According to ML-r²SCAN+rVV10 with HSE06 band edges, orthorhombic Si2N2O(100) grown on monoclinic Pb2O3(100) has a band offset CBM(Si2N2O) − CBM(Pb2O3) of 3.34 eV.